Estimates for ideal, clean interfaces

Compound, Functional, Remark, Result
RbHoSe₂(101̄4)/AgGaTe₂(110) junction, estimated r2SCAN+rVV10, -, work of interfacial separation 0.43 J/m2
LiRhO₂(101̄4)/InP(110) junction, estimated r2SCAN+rVV10, -, work of interfacial separation 1.46 J/m2
VH₂(111)/Sc₅Si₃(0001) junction, estimated r2SCAN+rVV10, -, work of interfacial separation 2.2 J/m2
Pd₃S(001)/BaCO₃(101) junction, estimated r2SCAN+rVV10, this method failed a lab check: work of separation, work of interfacial separation 0.58 J/m2
V₂AlC(0001)/hexagonal CdSe(0001)A junction, estimated r2SCAN+rVV10, this method failed a lab check: work of separation, work of interfacial separation 2.54 J/m2
TiAl(001)/AlP(111)B junction, estimated r2SCAN+rVV10, this method failed a lab check: work of separation, work of interfacial separation 3.74 J/m2
VH₂(110)/AlF₃(101̄4) junction, estimated r2SCAN+rVV10, this method failed a lab check: work of separation, work of interfacial separation 0.84 J/m2
YB₂(101̄1)/SrZrN₂(101̄4) junction, estimated r2SCAN+rVV10, this method failed a lab check: work of separation, work of interfacial separation 1.12 J/m2
Cu(001) on Si₃N₄(101̄0) (β-silicon nitride type), estimated r2SCAN+rVV10, this method failed its lab check, work of separation (WoS) 1.96 J/m2
SrMg(110)/cubic LaAlO₃(110) junction, estimated r2SCAN+rVV10, this method failed a lab check: work of separation, work of interfacial separation 1.16 J/m2
CuMnAs(001)/Ni₃Sn₄(100) junction, estimated r2SCAN+rVV10, -, work of interfacial separation 2.86 J/m2
Fm-3m YH2(111) on P213 CoSi(100), estimated r2SCAN+rVV10, -, work of interfacial separation 2.44 J/m2
Mg(101̄0)/Li₂S(111) junction, estimated r2SCAN+rVV10, this method failed a lab check: work of separation, work of interfacial separation 0.36 J/m2
TiSi₂(001) (Cmcm)/SrCN₂(112̄0) junction, estimated r2SCAN+rVV10, this method failed a lab check: work of separation, work of interfacial separation 0.9 J/m2
MgF₂(110)/K₂S(110) junction, estimated r2SCAN+rVV10, -, work of interfacial separation 0.52 J/m2
P6/mmm TaB2(10-11) on P63/mmc Tm(0001), estimated r2SCAN+rVV10, -, work of interfacial separation 3.57 J/m2
R-3m B13C2(01-15) on Fm-3m CaSe(100), estimated r2SCAN+rVV10, this method failed a lab check: work of separation, work of interfacial separation 0.72 J/m2
P-3m1 Ta2C(10-10) on P-3m1 Tm2O2S(0001), estimated r2SCAN+rVV10, this method failed a lab check: work of separation, work of interfacial separation 2.75 J/m2
CoSi(110)/cubic BN(110) junction, estimated r2SCAN+rVV10, this method failed a lab check: work of separation, work of interfacial separation 1.64 J/m2
MnPt(101)/Ta₂C(0001) junction, estimated r2SCAN+rVV10, -, work of interfacial separation 4.67 J/m2
BaTe(100)/CaGeN₂(001) junction, estimated r2SCAN+rVV10, -, work of interfacial separation 0.72 J/m2
ZrGe(110)/Cr₃C₂(001) junction, estimated r2SCAN+rVV10, -, work of interfacial separation 3.53 J/m2
Zr₃AlN(021)/MgAu(110) junction, estimated r2SCAN+rVV10, -, work of interfacial separation 2.66 J/m2
Y(0001) on Si-terminated 312 MAX-structured Ti₃SiC₂(0001), estimated r2SCAN+rVV10, "this method has passed no lab check, and failed one on pairs that react", work of separation (WoS) 3.82 J/m2
CaBr₂(010)/Sr₂PdO₃(001) junction, estimated r2SCAN+rVV10, -, work of interfacial separation 0.26 J/m2
MnIr(110)/Hf₂S(101̄2) junction, estimated r2SCAN+rVV10, -, work of interfacial separation 3.98 J/m2
Ru(0001) on berlinite-structured GaPO₄(011̄2), estimated r2SCAN+rVV10, this method failed a lab check: a work of adhesion's change between two substrates, work of separation (WoS) 1.3 J/m2
Fm-3m Pd(111) on Ibam Ti6Ge5(011), estimated r2SCAN+rVV10, -, work of interfacial separation 4.45 J/m2
CaNb₂O₄(100)/ZnSnAs₂(100) junction, estimated r2SCAN+rVV10, -, work of interfacial separation 1.45 J/m2
TiRe(100)/CaZrO₃(010) junction, estimated r2SCAN+rVV10, this method failed a lab check: work of separation, work of interfacial separation 1.87 J/m2
ScSi(010)/LaRh(010) junction, estimated r2SCAN+rVV10, -, work of interfacial separation 1.58 J/m2
TiGa₃(001)/Fe₃O₄(100) junction, estimated r2SCAN+rVV10, -, work of interfacial separation 2.29 J/m2